Machine-learning estimates, not calculations

formula & symmetry & system & theory & remark & result \\
\hline
monoclinic ZrO$_{2}$ & P2$_{1}$/c & N–In defect pair (N$_\text{O}$–In$_\text{Zr}$) & ML-predicted hybrid DFT (HSE06) & shallow levels aren't counted & (+3/+2) triple donor level below the conduction band 3.45 eV \\
o-HfO$_{2}$ & Pca2$_{1}$ & Sc–Re defect pair (Sc$_\text{Hf}$–Re$_\text{Hf}$) & ML-predicted hybrid DFT (HSE06) & shallow levels aren't counted & (-1/-2) double acceptor level above the valence band 4.78 eV \\
Al1 La1 O3 & R$\bar{3}$c & N hopping between interstitial positions, rhombohedral, q=-1 & estimated DFT (r2SCAN) & - & migration barrier 1.27 eV \\
alpha-Al$_{2}$O$_{3}$ & - & Ti–Li defect pair (Ti$_\text{Al}$–Li$_\text{Al}$) & estimated hybrid DFT (HSE06) & - & complex binding energy (Li$_\text{Al}^{+1}$ + Ti$_\text{Al}^{+1}$ ⇌ (Li$_\text{Al}$-Ti$_\text{Al}$)$^{+2}$, energy released on pairing) -0.01 eV \\
ZnO & - & substitutional B impurity at the Zn site neighboring a substitutional Mg impurity at the Zn site & estimated hybrid DFT (HSE06) & - & complex binding energy (neutral pair from neutral constituents, energy released on pairing) 0.04 eV \\
beta-Si3N4 & P63/m & Mg on Si's site next to Mn on Si's site & ML-hybrid DFT (HSE06) & - & complex binding energy (Mg$_\text{Si}^{-1}$ + Mn$_\text{Si}^{+1}$ ⇌ (Mg$_\text{Si}$-Mn$_\text{Si}$)$^{0}$, energy released on pairing) 1.02 eV \\
alpha-quartz SiO2 & P3221 & N on O's site next to a vacancy of Si & estimated hybrid DFT (HSE06) & shallow levels aren't counted & acceptor ionization energy (0/-1) 3.77 eV \\
cubic In$_{2}$O$_{3}$ & - & P–N defect pair (P$_\text{In}$–N$_\text{O}$) & ML-estimated hybrid DFT (HSE06) & shallow levels aren't counted & (+3/+1) transition level above the valence band 1.28 eV \\